Output of a DFT surrogate for possibly hypothetical materials (not calculations).

1. P6_3/mmc Zr(0001)/I-43m Ca4Al6O13(100): ML-r2SCAN+rVV10 with HSE06 band edges (remark: this method failed a lab check) electron barrier 0.98 eV
2. P6_3/mmc Ti3AlC2(0001)/R-3 La4Ti3O12(0001): ML-r2SCAN+rVV10 with HSE06 band edges (remark: this method failed a lab check) electron barrier 0.30 eV
3. Fm-3m Ni(110)/I4/mmm Bi2O2Se(101), lattice match 2: ML-r2SCAN+rVV10 with HSE06 band edges (remark: this method failed a lab check) electron barrier -0.45 eV
4. Cmmm Nb5B6(010)/Fm-3m MgO(100): ML-r2SCAN+rVV10 with HSE06 band edges (remark: this method failed a lab check) electron barrier 2.12 eV
5. Pnma Co2Si(001)/F-43m AlP(110): ML-r2SCAN+rVV10 with HSE06 band edges (remark: this method failed a lab check) electron barrier 0.70 eV
6. Fm-3m YSb(100)/P6_3/mmc Na3As(0001): ML-r2SCAN+rVV10 with HSE06 band edges (remark: this method failed a lab check) electron barrier 0.24 eV
7. C2/m Ta2Te3(20-1)/C2/m HgCdO2(11-1): ML-r2SCAN+rVV10 with HSE06 band edges (remark: this method failed a lab check) electron barrier 0.61 eV
8. Fm-3m Pd(111)/Pnnm RuAs2(010): ML-r2SCAN+rVV10 with HSE06 band edges (remark: this method failed a lab check) electron barrier 0.04 eV
9. Fm-3m Ac(111)/P-3m1 HfS2(0001): ML-r2SCAN+rVV10 with HSE06 band edges (remark: this method failed a lab check) electron barrier 0.23 eV
10. Fm-3m ZrC(100)/I-42d CuAlSe2(101): ML-r2SCAN+rVV10 with HSE06 band edges (remark: this method failed a lab check) electron barrier 1.27 eV
11. Pm-3m ZrRu(110)/R-3m CdCl2(0001), lattice match 2: ML-r2SCAN+rVV10 with HSE06 band edges (remark: this method failed a lab check) electron barrier 0.37 eV
12. I4/mmm TiGa3(112)/Fm-3m LiH(100), lattice match 2: ML-r2SCAN+rVV10 with HSE06 band edges (remark: this method failed a lab check) electron barrier 1.33 eV
13. Pnma Ni2Si(100)/P-3m1 SrMg2Bi2(0001): ML-r2SCAN+rVV10 with HSE06 band edges (remark: this method failed a lab check) electron barrier 0.60 eV
14. Pm-3m YPd3(100)/I-42d AgGaS2(101): ML-r2SCAN+rVV10 with HSE06 band edges (remark: this method failed a lab check) electron barrier 0.87 eV
15. P6_3/mmc Ta2GaC(0001)/P4_2/mnm GeO2(110): ML-r2SCAN+rVV10 with HSE06 band edges (remark: this method failed a lab check) electron barrier 0.21 eV
16. P-3m1 Sc2C(0001)/Fm-3m MgO(100): ML-r2SCAN+rVV10 with HSE06 band edges (remark: this method failed a lab check) electron barrier 1.95 eV
17. P4/mmm FePt(101) on Cmc21 Si2N2O(110): ML-r2SCAN+rVV10 with HSE06 band edges (remark: this method failed a lab check) electron barrier 4.18 eV
18. Fm-3m Rh(110)/Cmc2_1 Al4CO4(010): ML-r2SCAN+rVV10 with HSE06 band edges (remark: this method failed a lab check) electron barrier 2.26 eV
19. P21/c Pt5Se4(001) on C2/m Ga4GeO8(20-1): ML-r2SCAN+rVV10 with HSE06 band edges (remark: this method failed a lab check) electron barrier 0.18 eV
20. I4/mcm Mo2B(001)/P6_3mc AlN(11-20): ML-r2SCAN+rVV10 with HSE06 band edges (remark: this method failed a lab check) electron barrier 2.40 eV
21. Fm-3m Co2FeAl(110)/I4/mcm TlInTe2(100): ML-r2SCAN+rVV10 with HSE06 band edges (remark: this method failed a lab check) electron barrier 0.11 eV
22. I4/mcm CoSn2(101)/P-4m2 AlInP2(001) [zincblende (100)]: ML-r2SCAN+rVV10 with HSE06 band edges (remark: this method failed a lab check) electron barrier 1.27 eV
23. Pm-3m ScPt3(100)/P2/c ScTaO4(010): ML-r2SCAN+rVV10 with HSE06 band edges (remark: this method failed a lab check) electron barrier 1.54 eV
24. Im-3m Fe(110) on Cmc21 ZrGeTe4(010): ML-r2SCAN+rVV10 with HSE06 band edges (remark: this method failed a lab check) electron barrier 0.35 eV
25. P6_3/mmc MnAs(10-10)/Pnma SrTa2O6(001): ML-r2SCAN+rVV10 with HSE06 band edges (remark: this method failed a lab check) electron barrier 0.81 eV
26. Ccce AuSn4(010)/P2/c LuTaO4(010): ML-r2SCAN+rVV10 with HSE06 band edges (remark: this method failed a lab check) electron barrier 1.05 eV
27. Im-3m Mo(100)/F-43m BeTe(110): ML-r2SCAN+rVV10 with HSE06 band edges (remark: this method failed a lab check) electron barrier 1.30 eV
28. I41md TaAs(101) on P-3m1 BaMg2As2(0001): ML-r2SCAN+rVV10 with HSE06 band edges (remark: this method failed a lab check) electron barrier 0.42 eV
29. Fd-3m LuIr2(111)/Cmce KO(010): ML-r2SCAN+rVV10 with HSE06 band edges (remark: this method failed a lab check) electron barrier 1.41 eV
30. P6422 TaSi2(10-10) on F-43m GaSb(110): ML-r2SCAN+rVV10 with HSE06 band edges (remark: this method failed a lab check) electron barrier 0.56 eV
31. Pm-3m RuAl(110)/R-3 TiNb3O6(11-20): ML-r2SCAN+rVV10 with HSE06 band edges (remark: this method failed a lab check) electron barrier 0.56 eV
32. Im-3m W(110)/P6_3mc ZnO(10-10): ML-r2SCAN+rVV10 with HSE06 band edges (remark: this method failed a lab check) electron barrier -0.04 eV